These calculated values have been blurred a little, so none is exact.

Entry for the complex formed by substitutional Ge on the Zr site and substitutional Ta on the Zr site in monoclinic zirconium oxide (remark: some electrons of Ge_Zr–Ta_Zr(-2) may be the host's own): approximate HSE06 pairing energy (positive = bound) for Ge_Zr (q = -2) + Ta_Zr (q = 0) -> (Ge_Zr–Ta_Zr) (q = -2) = about 0.37 eV.
If approximate HSE06 is used for the complex formed by substitutional S on the O site and substitutional Sn on the Ga site in beta-gallia, the resulting pairing energy (positive = bound) for S_O (q = +2) + Sn_Ga (q = +1) -> (S_O–Sn_Ga) (q = +3) is about -1.25 eV.
As for the complex formed by substitutional F on the O site and the Be vacancy in wurtzite beryllium monoxide (P63mc), the pairing energy (positive = bound) for F_O (q = +1) + V_Be (q = 0) -> (F_O–V_Be) (q = +1) with approximate PBE0 comes out at about 1.1 eV.
In the case of the complex formed by substitutional Mg on the Si site and the Si vacancy in 4H-carborundum (P63mc) (remark: Mg_Si–v_Si(-4) may not be converged; Mg_Si–v_Si can rearrange into a lower defect; v_Si can rearrange into a lower defect), the pairing energy (positive = bound) for Mg_Si (q = -2) + V_Si (q = -2) -> (Mg_Si–V_Si) (q = -4) from approximate r²SCAN is about -1.7 eV.
If approximate HSE06 is used for C on O's site next to Ge on Al's site in alpha-Al2O3 (R-3c), the resulting pairing energy (positive = bound) for Fermi energy at mid-gap is 1.78 eV.
Applied to interstitial F next to interstitial O in zinc-blende SiGe (F-43m, an ordered alloy) (remark: F_i(+1) can rearrange into a lower defect; F_i can rearrange into a lower defect), approximate HSE06 gives the pairing energy (positive = bound) for Fermi energy at the valence band edge as about 0.8 eV.
If you need the pairing energy (positive = bound) for Al_Zr (q = -1) + Ti_Hf (q = -1) -> (Al_Zr–Ti_Hf) (q = -2) for Al on Zr's site next to Ti on Hf's site in HfZrO4 (Pc, an ordered alloy), approximate PBE0 gives about 0.0 eV.
Entry for C on O's site next to S on O's site in β-Ga2O3 (C2/m) (remark: C_O–S_O(+6) may not be converged; the host may rearrange around C_O–S_O(+6)): approximate HSE06 pairing energy (positive = bound) for C_O (q = +4) + S_O (q = +2) -> (C_O–S_O) (q = +6) = about -0.73 eV.
